Pm-3n Mo3Ge(111) on R-3m RbLaS2(0001) by ML-r²SCAN+rVV10 -> interface dipole 2.60 eV